# Estimates from a network trained on simulations for materials that may not exist (not calculations)

ML-r2SCANh run on monoclinic Cs2Na3InO4 (P21/c) finished: static εr = 10.4
ML-r2SCAN meta-GGA run on orthorhombic dicalcium manganate (Ca2MnO4) (Imma) finished: static εr = 14.1
ML-r2SCAN meta-GGA run on tetragonal BaSm2Al2O7 (I4/mmm) finished: static εr = 19.9
ML-r2SCAN meta-GGA run on rhombohedral Gd2Zn2O5 (R-3m) finished: static εr = 17.7
ML-r2SCAN and r2SCAN+rVV10 run on monoclinic SrCuScSe3 (P21/m) finished: static εr = 15.2
ML-r2SCAN+U run on rhombohedral InNiF6 (R-3) finished: static εr = 6.28
ML-r2SCAN meta-GGA run on trigonal BaNbAsO6 (P312) finished: static εr = 16.5
ML-r2SCAN meta-GGA run on monoclinic K4MnO3 (Cc) finished: static εr = 9.4
ML-r2SCAN meta-GGA run on trigonal Rb3TaSb14O25 (P3m1) finished: static εr = 16.2
ML-r2SCAN and r2SCAN+rVV10 run on triclinic CsSr3GdMg4Sb6 (P1) finished: static εr = 15.4
ML-r2SCAN meta-GGA run on monoclinic Nd2ZnSnO6 (P21/c) finished: static εr = 19.6
ML-r2SCAN meta-GGA run on tetragonal La8O8Te3Se (P4/mmm) finished: static εr = 23.0